A fitted model's guesses for real and hypothetical materials (not calculations):

crystal	space group	system	theory	isotopically pure lattice thermal conductivity [W/(m K)]
Sb3CuSnS7	P63	absolute temperature 300 K	ML-r²SCAN	1.07